Machine-learning estimates, not calculations

compound, theory, remark, work of interfacial separation [J m⁻²]
ZrNi3(0001)/LaGaO3(110), estimated r2SCAN+rVV10, this method failed a lab check: work of separation, 2.31